Learned estimates of DFT results (not simulated directly)

Task: estimate the ML-r²SCAN result for IrSc2S5 in Pbam, orthorhombic.
Answer: charge-current spin polarization P_j -24 %

Q: What does ML-r²SCAN give for LaScAs2 in P4/mmm?
A: The lowest plasmon frequency is 13.9 eV.